* BaSrY<sub>2</sub>S<sub>5</sub> in Pbam, substitutional tungsten impurity at the strontium site (W<sub>Sr</sub>), Δμ at the growth limit of lowest defect ΔH<sub>f</sub>: ML-r²SCAN with HSE06 band edges (remark: further charges may be stable) ΔH<sub>f</sub> (E<sub>F</sub> = E<sub>VBM</sub> + E<sub>g</sub>/2) 1.39 eV
* SrY5Mg6 in Immm: ML-r2SCAN unscreened plasma frequency 2.91 eV
* MgTa<sub>10</sub>VZn<sub>15</sub>N<sub>29</sub> in P2/m: ML-r2SCAN bulk modulus K 187 GPa
* Co<sub>3</sub>(As<sub>2</sub>O<sub>7</sub>)<sub>2</sub> in P-1: ML-r²SCAN+U electron band mass 18.7 m_e
* GaBi<sub>3</sub>PbCO<sub>9</sub> in Pbcm: ML-r2SCAN static dielectric constant ε<sub>0</sub> 40.4
* Be-doped Al at 450 K: ML-r2SCAN grain-boundary segregation free energy ΔG<sub>seg</sub> -0.38 eV
* LaP<sub>3</sub>O<sub>9</sub>·3H<sub>2</sub>O in P-6, (10-10)-oriented surface, from the bulk band edges: ML-HSE06 IP 8.87 eV
* CoLa<sub>2</sub>Se<sub>4</sub> in Imma, Co–La antisite pair, charge: 0: ML-r2SCAN defect formation energy E<sub>form</sub> of a closely spaced antisite pair 2.31 eV
* ordered Li<sub>3</sub>In<sub>0.125</sub>Ga<sub>0.875</sub>P<sub>2</sub> in P2<sub>1</sub>/m, native gallium interstitial (Ga<sub>i</sub>): ML-r²SCAN+rVV10 with HSE06 band edges (remark: further charges may be stable) (+1/0) level relative to the valence band maximum 1.60 eV
* H34C27BrClO11 in Cc: ML-r²SCAN+rVV10 estimated band gap 3.22 eV
* La<sub>x</sub>Y<sub>1−x</sub>ScO<sub>3</sub> (x = 0.5)/La<sub>x</sub>Y<sub>1−x</sub>LuO<sub>3</sub> (x = 0.5) heterojunction on LaScO<sub>3</sub>(001): an ML model of a dielectric-dependent hybrid + SOC (remark: this method failed a lab check) valence band lineup (La<sub>0.5</sub>Y<sub>0.5</sub>ScO<sub>3</sub> measured from La<sub>0.5</sub>Y<sub>0.5</sub>LuO<sub>3</sub>) -0.42 eV
* crystalline Hf<sub>3</sub>AlC<sub>4</sub>/a-Al<sub>2</sub>O<sub>3</sub> interface, with 7 interfacial O atoms per nm²: ML-r2SCAN (remark: a learned potential made the glass) unrelaxed W<sub>sep</sub> 1.78 J/m²
* BiLuO<sub>3</sub>/SrZrO<sub>3</sub> heterojunction on SrHf<sub>0.75</sub>Ti<sub>0.25</sub>O<sub>3</sub>(001): an ML model of a dielectric-dependent hybrid + SOC (remark: this method failed a lab check) conduction band lineup (SrZrO<sub>3</sub> measured from BiLuO<sub>3</sub>) 0.95 eV
* Ba<sub>3</sub>As<sub>14</sub>(011) (P2<sub>1</sub>/c) on a Cd<sub>2</sub>GeAs<sub>4</sub>(100) (Pnma) substrate: ML-r²SCAN+rVV10 with HSE06 band edges valence band lineup (Ba<sub>3</sub>As<sub>14</sub> measured from Cd<sub>2</sub>GeAs<sub>4</sub>) -0.74 eV
* double-layer VSe<sub>3</sub>: ML-r²SCAN+rVV10 (remark: this method failed a lab check) interfacial work of separation 0.369 J/m²
* In<sub>x</sub>Ga<sub>1−x</sub>N (x = 0.25)/Al<sub>x</sub>Ga<sub>1−x</sub>N (x = 0.125) heterojunction on InN(0001): ML-HSE06 + SOC (remark: this method failed a lab check) conduction band lineup (Al<sub>0.125</sub>Ga<sub>0.875</sub>N measured from In<sub>0.25</sub>Ga<sub>0.75</sub>N) 0.47 eV
* Pd<sub>5</sub>Ge<sub>2</sub>Al in Pbam: ML-r2SCAN G-modulus 35.6 GPa
* LiMgScSi<sub>3</sub>As<sub>6</sub> in P2<sub>1</sub>: ML-r2SCAN estimated band gap 1.15 eV
* KTlCu<sub>2</sub>P<sub>2</sub>S<sub>6</sub> in P4cc: ML-HSE06 formation enthalpy -0.58 eV/atom
* In<sub>x</sub>Al<sub>1−x</sub>As (x = 0.875)/In<sub>0.4375</sub>Al<sub>0.5625</sub>As<sub>0.75</sub>P<sub>0.25</sub> heterojunction on In<sub>0.6875</sub>Al<sub>0.3125</sub>As(001): ML-HSE06 + SOC (remark: this method failed a lab check) conduction band lineup (In<sub>0.4375</sub>Al<sub>0.5625</sub>As<sub>0.75</sub>P<sub>0.25</sub> measured from In<sub>0.875</sub>Al<sub>0.125</sub>As) 0.69 eV
* ZnScGa in P63/mmc: ML-r2SCAN formation enthalpy -0.56 eV/atom
* Mg-doped Ag at 550 K: ML-r2SCAN grain-boundary segregation free energy ΔG<sub>seg</sub> -0.14 eV
* Sr<sub>3</sub>Ni<sub>4</sub>Zn<sub>4</sub> in Immm: ML-r2SCAN unscreened plasma frequency 3.58 eV
* film of LaOs<sub>2</sub> on Si(110), with Pt segregated at the interface: ML-r2SCAN specific interface energy γ<sub>i</sub> -1.15 J/m²
* WS<sub>2</sub> monolayer with an a-Y<sub>0.7</sub>Hf<sub>0.3</sub>ON<sub>0.43</sub> overlayer: ML-r²SCAN with hybrid band edges (remark: a learned potential made the glass; this method failed a lab check) conduction band discontinuity (Y<sub>0.7</sub>Hf<sub>0.3</sub>O<sub>1</sub>N<sub>0.43</sub> relative to WS<sub>2</sub>) 2.56 eV
* crystalline Cu/a-ZrO<sub>2</sub> interface: ML-r2SCAN (remark: a learned potential made the glass) unrelaxed W<sub>sep</sub> 0.84 J/m²
* Ia-3 In2O3(110) on F-43m GaN(110): ML-r²SCAN+rVV10 (remark: this method failed a lab check) separation work 2.12 J/m²
* amorphous As34W12Te54: ML-r2SCAN (remark: a learned potential made the glass) ε(0) 22.3
* TiFe<sub>3</sub> in P6<sub>3</sub>/mmc: ML-r2SCAN unscreened plasma frequency 3.35 eV
* PbHfCl<sub>6</sub> in P4<sub>2</sub>/m, calculated at 300 K: ML-r²SCAN+rVV10 isotopically pure lattice thermal conductivity 0.62 W m⁻¹ K⁻¹
* Zr<sub>2</sub>Si<sub>9</sub>Ge<sub>4</sub>N<sub>20</sub> in P6<sub>3</sub>/m, nitrogen vacancy (V<sub>N</sub>): ML-r²SCAN with HSE06 band edges (remark: further charges may be stable) (+1/0) level relative to the valence band maximum 2.69 eV
* melt-quenched amorphous Si<sub>25.1</sub>Ta<sub>7.9</sub>O<sub>61</sub>N<sub>6</sub>: ML-HSE06 (remark: a learned potential made the glass) estimated bandgap energy with band tails included 4.04 eV